Estimates for ideal, clean interfaces

Formula; Method; Remark; Interfacial work of separation [J/m2]
Pm-3m ErMg(110) on Fm-3m TaC(100); ML-predicted r²SCAN+rVV10; -; 2.71
Fm-3m GeTe(100) on Fd-3m Ge(111); ML-predicted r²SCAN+rVV10; -; 1.28
Y6WO12 (11-20) [R-3]/KBr (100) [Fm-3m] interface; ML-predicted r²SCAN+rVV10; -; 0.69
HfIr3 (110) [Pm-3m]/V3S (110) [I-42m] interface; ML-predicted r²SCAN+rVV10; -; 4.46
Hf2Si (001) [I4/mcm]/AlTaO4 (010) [Pbcn] interface; ML-predicted r²SCAN+rVV10; this method failed a lab check: work of separation; 2.45
LuPd (110) [Pm-3m]/NbP (001) [I41md] interface; ML-predicted r²SCAN+rVV10; -; 3.47
Ba2ZnSb2 (110) [Ibam]/MgF2 (110) [P42/mnm] interface; ML-predicted r²SCAN+rVV10; -; 0.55
InGa3N4 (010) [Cm] [wurtzite (11-20)]/MgSe (100) [Fm-3m] interface; ML-predicted r²SCAN+rVV10; -; 1.94
Ag (100) [Fm-3m]/AlB2 (0001) [P6/mmm] interface; ML-predicted r²SCAN+rVV10; -; 2.28
YGe (010) [Cmcm]/ZrSi2 (010) [Cmcm] interface; ML-predicted r²SCAN+rVV10; -; 2.63
Y2Si2O7 (110) [C2/m]/Ag3PS4 (100) [Pmn21] interface; ML-predicted r²SCAN+rVV10; -; 0.59
Sr3Ti2O7 (001) [I4/mmm]/AgCl (100) [Fm-3m] interface; ML-predicted r²SCAN+rVV10; -; 1.05
HfTe3 (001) [P21/m]/GaAs (100) [F-43m] interface; ML-predicted r²SCAN+rVV10; this method failed a lab check: work of separation; 0.46
P-3m1 PdTe2(0001) on Fm-3m Co2MnGe(111); ML-predicted r²SCAN+rVV10; -; 2.71
Fe (111) [Im-3m]/KAuO2 (001) [Pmmm] interface; ML-predicted r²SCAN+rVV10; this method failed a lab check: work of separation; 0.12
Co (0001) [P63/mmc]/BaAgP (11-20) [P63/mmc] interface; ML-predicted r²SCAN+rVV10; this method failed a lab check: work of separation; 2.16
Ir (111) [Fm-3m]/GeSb2Te4 (0001) [R-3m] interface; ML-predicted r²SCAN+rVV10; this method failed a lab check: work of separation; 1.75
Fm-3m ZrC(100) on Ccce AuSn4(010); ML-predicted r²SCAN+rVV10; -; 1.72
P4/mmm BaNb4O6(001) on Fd-3m MgRh2O4(100); ML-predicted r²SCAN+rVV10; this method failed a lab check: work of separation; 2.76
Al (100) [Fm-3m]/Fe3Al (110) [Fm-3m] interface; ML-predicted r²SCAN+rVV10; -; 3.49
P63/mmc Zr(0001) on Pm-3m FeCo(110); ML-predicted r²SCAN+rVV10; -; 4.49
InTe (100) [Fm-3m]/BaMoO3 (100) [Pm-3m] interface; ML-predicted r²SCAN+rVV10; -; 1.03
R-3m NiCl2(0001) on Fm-3m BaF2(111); ML-predicted r²SCAN+rVV10; -; 0.25
Ca (111) in contact with 4H-type SiC (11−20); ML-predicted r²SCAN+rVV10; this method failed its lab check; 2.47